# Approximate values from a learned model for materials that may not exist (not calculations)

We ran ML-r²SCAN on Fe4ScS8 (space group #216) and found that its ΘD is 300 K. When Cu2Sb2Te3S (space group #5) is calculated with ML-r2SCAN+rVV10, the ΘD is 198 K. When Al4Cu2LaSi (space group #129) is calculated with ML-r²SCAN, the ΘD is 489 K. We ran ML-r2SCAN+rVV10 on HgClBr (space group #36) and found that its ΘD is 118 K.